Estimated by a model fitted to DFT

Hf5Te4(110) (I4/m) on Pd4S(110) (P-421c) was studied in estimated r²SCAN+rVV10, where its interface separation energy equals 2.5 J m⁻².
YCo5(11-21) (P6/mmm) on MgI2(0001) (P-3m1) was studied in estimated r²SCAN+rVV10 (remark: this method failed a lab check: work of separation), where its interface separation energy equals 0.5 J m⁻².
Ca(110) (Fm-3m) on LaInO3(100) (Pnma) was studied in estimated r²SCAN+rVV10 (remark: this method failed a lab check: work of separation), where its interface separation energy equals 2.2 J m⁻².
Within estimated r²SCAN+rVV10, NbIr(110) (P4/mmm) on Co2MnSi(110) (Fm-3m) is found to have an interface separation energy of 4.8 J m⁻².
Within estimated r²SCAN+rVV10, the Al(111)–MgF2(100) interface (remark: this method failed a lab check: a work of adhesion's change between two substrates) is found to have a work of interfacial separation per unit area of 0.2 J m⁻².
TiH2(112) (I4/mmm) on CdSnAs2(101) (I-42d) was studied in estimated r²SCAN+rVV10 (remark: this method failed a lab check: work of separation), where its interface separation energy equals 1 J m⁻².
Ga(100) (Cmce) on HoMg(100) (Pm-3m) was studied in estimated r²SCAN+rVV10, where its interface separation energy equals 2.7 J m⁻².
Hf5Te4(110) (I4/m) on LaPt2(110) (Fd-3m) was studied in estimated r²SCAN+rVV10, where its interface separation energy equals 1.8 J m⁻².
P63/mmc WB2(0001) on P63/mmc WSe2(0001) was studied in estimated r²SCAN+rVV10 (remark: this method failed a lab check: work of separation), where its interface separation energy equals 1.1 J m⁻².
HoS(100) (Fm-3m) on Sr2NBr(0001) (R-3m) was studied in estimated r²SCAN+rVV10 (remark: this method failed a lab check: work of separation), where its interface separation energy equals 0.4 J m⁻².
Within estimated r²SCAN+rVV10, Pm-3m SrMg(100) on P63/mcm Mn5Ge3(10-10) is found to have an interface separation energy of 2 J m⁻².
Within estimated r²SCAN+rVV10, P-3m1 Ag2F(10-10) on Fd-3m Ti2C(110) is found to have an interface separation energy of 3.9 J m⁻².